| Crystal | Symmetry | System | Functional | ΔEf [eV] |
|---|---|---|---|---|
| Ag2CdSnSe3S | P-1 | neutral S vacancy, S-rich | ML-r²SCAN+rVV10 | 1.72 |